At the ML-r2SCAN meta-GGA level, CdO6TeTh [No. 163] shows a formation energy of -2.16 eV/atom.
According to ML-r2SCAN meta-GGA, the Al11Au6Pt2Y3(103) surface [No. 71] has a work function of 4.11 eV.